We used a machine-learned model to estimate what the named method would give for every value below; these are not calculations or measurements. Some random noise has been added.

The short answer is that the estimated r²SCAN relaxed work of separation for TiAl(101) in contact with HfO<sub>2</sub>(-111) (baddeleyite type) across an interface containing 2.3e14 magnesium atoms per square centimetre (remark: not checked against measurements) is about 0.8 J m-2.
System: the Pd(111)/tungsten carbide-structured MoC(10-10) interface with an amount of fluorine equivalent to 0.50 ML (remark: this method has passed no lab check, and failed one on pairs that react); functional: estimated r2SCAN+rVV10; film-substrate work of separation (including relaxation, with the impurity remaining on the surface where it is more stable): 1.1 J m-2.
With the estimated r²SCAN functional, the interfacial segregation energy for Ni<sub>3</sub>Ge on Si(100) with indium occupying one Si site at the interface (remark: an idealized interface) works out to -1.65 eV.
For a Cl–W defect pair (Cl$_\text{O}$–W$_\text{i}$) in rutile O$_{2}$Sn, the binding energy of the complex for neutral defects (energy cost of separating the pair) at the estimated HSE06 level of theory is about -0.78 eV.
Going by estimated HSE06, the pair binding energy (positive = bound) for neutral pair from neutral constituents for Ru on Si's site next to interstitial Pd in zinc-blende SiGe (F-43m, an ordered alloy) should be 1.5 eV.
The estimated r²SCAN data give the interfacial work of separation for A-type sesquioxide-structured La<sub>2</sub>O<sub>3</sub>(0001) covered first with a sheet density of 8.4e14 chlorine atoms per cm² and then with Cr(110) (remark: not checked against measurements) as 0.3 J m-2.
Next is Rh(111) on HfO<sub>2</sub>(001) (baddeleyite type) with 0.77 ML of chlorine where the two meet (remark: not checked against measurements), where estimated r²SCAN puts the relaxed separation work (lower of the values for leaving the impurity on the film or on the substrate) at 0.5 J m-2.
Result for an interstitial fluorine atom adjacent to tellurium at the sulfur position in 2H-tungsten disulfide, estimated HSE06 level, binding energy (positive if they attract) (between neutral defects): 0.63 eV.
Property: minimum segregation energy (interface minus semiconductor interior, at the most favourable site); system: boron at an interstitial site at the junction of Ta<sub>2</sub>Si (CuAl2 type) and Si(100) (remark: an idealized interface); estimated r²SCAN value: -3.6 eV.
If estimated HSE06 is used for the nearest-neighbour configuration of one chromium atom adsorbed on the sheet and one germanium atom in place of a host Mo atom in MoS<sub>2</sub> monolayer, the resulting neutral complex binding energy is 3.9 eV.
When the Pd(001)/rutile-structured RuO<sub>2</sub>(101) interface after the addition of a sheet density of 9.6e14 sulfur atoms per cm² (remark: not checked against measurements) is treated with estimated r²SCAN, the work of separation after relaxation is 0.4 J m-2.
Estimated HSE06 puts the Eb (energy released on pairing) for neutral pair from neutral constituents for a defect pair of the carbon interstitial and a silver dopant on a gallium site in zinc-blende gallium monophosphide (#216) at 1.4 eV.
As for a dopant-vacancy complex of composition Se2MgV in Si-I, the full dissociation energy (cost of separating the cluster into a vacancy and individual dopants, all neutral) with estimated HSE06 comes out at 7.4 eV.
In this work, the relaxed work of separation (impurity left on the energetically preferred surface) for a film of Cr(110) on Fe2P-structured Pd<sub>2</sub>Si(10-11) with fluorine at an areal density of 12.9 nm^-2 at the interface (remark: not checked against measurements) at the estimated r²SCAN level is 0.1 J m-2.
Property: binding energy of the added interstitial; system: the silver interstitial held at a vacancy whose nearest neighbours include one Mg in Si (remark: all defects neutral); estimated HSE06 value: 3.4 eV.
For a Br<sub>O</sub>-H<sub>i</sub> pair in cuprite Cu<sub>2</sub>O, the binding energy of the complex for neutral pair from neutral constituents (positive = bound) expected from estimated HSE06 is 1.04 eV.
Estimated HSE06 predicts the binding energy of the complex (positive if bound) for neutral pair from neutral constituents for the Bi_Si–Ag_Ge pair in zincblende SiGe (an ordered alloy) to be 1.5 eV.
What does estimated r²SCAN give for the relaxed work of separation (cost per unit area of detaching the film, with the impurity on the more favourable face) of the Ag(001)/Al<sub>2</sub>O<sub>3</sub>(0001) (corundum type) stack with sulfur impurities at 6.1e14 cm⁻² between the layers (remark: not checked against measurements)? 0.4 J m-2.
